Properties predicted by machine learning for materials that may not exist (not simulated directly)

ML-HSE run on CrTi23O48 (space group Pmmm), (111) surface, from the bulk band edges finished: ionization potential = 7.67 eV
ML-r²SCAN run on tetragonal Os3Nd2CaAs9 (space group I4mm), (114) surface finished: surface energy = 0.99 J/m²
ML-r2SCAN+rVV10 with HSE06 band edges run on F-43m InSb(110) on Pmc21 AlInN2(100) [wurtzite (11-20)] finished: valence offset (film less substrate) = 1.61 eV
ML-r²SCAN run on Al with Cl in solid solution (600 K) finished: free energy of segregation to grain boundaries = -1.41 eV
ML-HSE run on trigonal YSi9O2 (space group P-3m1) finished: predicted band gap = 1.19 eV
ML-HSE run on monoclinic AlN (aluminum nitride) (space group P21/m), Si substituting for Al (remark: further charges may be stable) finished: transition level above valence band (+1/0) = 5.02 eV
ML-r2SCAN+rVV10 run on Sr2Sn(100) covered by titanium disilicide (111) (Fddd) (remark: this method failed a lab check) finished: work of separation = 1.26 J/m²
ML-r²SCAN run on orthorhombic HoAsSe (space group Pnma), paired As-on-Ho and Ho-on-As antisites, charge: 0 finished: energy to exchange two nearby atoms = 4.39 eV
ML-r²SCAN run on cubic CuPb2 (space group Fm-3m) finished: resistivity at 300 K = 16.3 μΩ cm
ML-PBE0 run on Gd3Zr2Au3Se2O11 (space group P-1), Mg on Gd's site (remark: further charges may be stable) finished: transition level above valence band (0/-1) = 0.28 eV
ML-HSE run on monoclinic GeSiSN2 (space group P21) finished: electronic permittivity = 4.35
ML-HSE06 + SOC run on InGaAs (In content 31.25%)/In0.4375Al0.5Ga0.0625As0.75P0.25 heterostructure on InP(001) (remark: this method failed a lab check) finished: hole barrier from the first layer into the second = 0.38 eV
ML-r2SCAN+U run on rhombohedral HfCoF6 (space group R-3), (10-14) surface, from the bulk band edges finished: ionization potential = 8.25 eV
ML-r²SCAN run on monoclinic Hf2Y7C3P3F6 (space group Cm) finished: predicted band gap = 0.00 eV
ML-r²SCAN run on triclinic AlLaSe2 (space group P1) finished: hole mass = 0.47 m_e
ML-r2SCAN with HSE06 band edges run on Ti2Ga–c-BN(110) interface (remark: this method failed a lab check) finished: electron barrier = 3.29 eV
ML-r²SCAN run on monoclinic C14H12BrNO4 (space group C2) finished: static permittivity = 4.05
ML-r2SCAN+rVV10 run on yttrium(0001) bonded to sodium tantalate (120) (orthorhombic perovskite structure) (remark: this method failed a lab check) finished: work of separation = 2.17 J/m²
ML-r2SCAN+rVV10 run on a-La–Ta–Hf–Bi–O (21.5 at.% La, 6.2 at.% Ta, 5.5 at.% Hf, 3.3 at.% Bi and 63.6 at.% O) (remark: a learned potential made the glass) finished: Young's modulus = 86 GPa
ML-r²SCAN run on monoclinic AlNbSrGeAs2O12 (space group P21) finished: shear modulus = 60 GPa
ML-PBE0 run on Gd2W3O12 (space group Pc) (remark: without LO-TO splitting) finished: top optical phonon = 1010 cm⁻¹
ML-RPBE run on hexagonal Mo2Nb3Si3 (space group P63/mcm), (10-10) surface finished: adsorption energy of Cl by RPBE = -1.75 eV
ML-r2SCAN+rVV10 run on CuZn(110) bonded to molybdenum monoboride (112) (α-MoB structure) (remark: this method failed a lab check) finished: work of separation = 3.25 J/m²
ML-HSE run on Na2TiN2 (space group C2/c), C on N's site (remark: further charges may be stable) finished: transition level above valence band (+1/0) = 0.53 eV